## amorphous 61.3ZnO-22.7Al<sub>2</sub>O<sub>3</sub>-16SnO<sub>2</sub> (mol%)
ML-r2SCAN results
remark: a learned potential made the glass
dielectric constant κ (static): 11

## amorphous P<sub>8</sub>Sn<sub>24</sub>Se<sub>58</sub>S<sub>10</sub>
ML-r2SCAN results
remark: a learned potential made the glass
dielectric constant κ (static): 15

## amorphous Ta65Si18Hf12Ti5 oxide
ML-r2SCAN results
remark: a learned potential made the glass
dielectric constant κ (static): 15

## amorphous 87.6ZrO<sub>2</sub>-6.7Al<sub>2</sub>O<sub>3</sub>-5.6B<sub>2</sub>O<sub>3</sub> (mol%)
ML-r2SCAN results
remark: a learned potential made the glass
dielectric constant κ (static): 20

## amorphous Sn71Si16In7Zn6 oxide
ML-r2SCAN results
remark: a learned potential made the glass
dielectric constant κ (static): 13

## amorphous 52.7Al<sub>2</sub>O<sub>3</sub>-30.5ZnO-16.8MgO (mol%)
ML-r2SCAN results
remark: a learned potential made the glass
dielectric constant κ (static): 9

## amorphous 61WO<sub>3</sub>-31MgO-8SnO<sub>2</sub> (mol%)
ML-r2SCAN results
remark: a learned potential made the glass
dielectric constant κ (static): 10

## amorphous Hf63Si37 oxide
ML-r2SCAN results
remark: a learned potential made the glass
dielectric constant κ (static): 12